Estimated by a model fitted to DFT

1. zinc-blende Si0.5Ge0.5, Be(Si)-Cd(Ge), an ordered alloy: surrogate hybrid DFT (HSE06) pairing energy for (Be(Si)–Cd(Ge))²⁻ from Be(Si)²⁻ + Cd(Ge)⁰ (positive means attraction) 0.41 eV
2. SeZn, Ga(Se)-Mg(Zn): ML-predicted hybrid DFT (HSE06) (remark: shallow levels aren't counted) charge-state transition level (3+/1+) referenced to the VBM 0.16 eV
3. AsGa, Si(As)-C(i): estimated hybrid DFT (HSE06) pairing energy for (Si(As)–C(i))¹⁺ from Si(As)¹⁻ + C(i)²⁺ (positive means attraction) 1.5 eV
4. 4H-CSi, Ge(C)-P(Si): ML-hybrid DFT (HSE06) pairing energy for (Ge(C)–P(Si))¹⁺ from Ge(C)⁰ + P(Si)¹⁺ (positive means attraction) 0.46 eV
5. ordered Hf0.5Zr0.5O2 (space group Pc), Si(O)-Sr(Zr), an ordered alloy: ML-estimated hybrid DFT (HSE06) pairing energy for (Si(O)–Sr(Zr))⁰ from Si(O)²⁺ + Sr(Zr)²⁻ (positive means attraction) 1.45 eV
6. alpha-quartz O2Si, Ag(Si)-Be(Si): ML-hybrid DFT (HSE06) pairing energy for neutral pair from neutral constituents (positive means attraction) 2.46 eV
7. monoclinic O2Zr (space group P21/c), O(Zr)-Y(Zr): ML-hybrid DFT (HSE06) pairing energy for (O(Zr)–Y(Zr))³⁻ from O(Zr)²⁻ + Y(Zr)¹⁻ (positive means attraction) 0.2 eV
8. ferroelectric orthorhombic HfO2, Lu(Hf)-N(i): ML-hybrid DFT (HSE06) (remark: shallow levels aren't counted) charge-state transition level (1+/0) referenced to the VBM 2.12 eV
9. TiO2 (space group I41/amd), F migration by the interstitial mechanism, anatase, charge -1: ML-DFT (r2SCAN) migration barrier 0.58 eV
10. MgO (space group Fm-3m), Ge on Mg's site next to interstitial N: estimated hybrid DFT (HSE06) (remark: shallow levels aren't counted) charge-state transition level (1-/2-) under the CBM 0.02 eV
11. beta-N4Si3, Be(Si)-V(Si): ML-predicted hybrid DFT (HSE06) pairing energy for (Be(Si)–V(Si))⁰ from Be(Si)⁰ + V(Si)⁰ (positive means attraction) 1.79 eV
12. corundum (Al2O3), Fe(Al)-Nb(Al): surrogate hybrid DFT (HSE06) pairing energy for (Fe(Al)–Nb(Al))¹⁻ from Fe(Al)¹⁻ + Nb(Al)⁰ (positive means attraction) 0.54 eV
13. Si, Pd(Si)-C(i): ML-estimated hybrid DFT (HSE06) (remark: shallow levels aren't counted) charge-state transition level (0/1-) referenced to the VBM 0.75 eV
14. GaN, Re(Ga)-Sr(Ga): ML-hybrid DFT (HSE06) pairing energy for Fermi level at the conduction band minimum (positive means attraction) 0.11 eV
15. rutile GeO2 (space group P42/mnm), C interstitial migration, q = 0: ML-estimated DFT (r2SCAN) migration barrier 1.69 eV
16. C (space group Fd-3m), P(C)-Sb(C): ML-estimated hybrid DFT (HSE06) pairing energy for (P(C)–Sb(C))⁰ from P(C)⁰ + Sb(C)¹⁺ + e⁻ (positive means attraction) 0.36 eV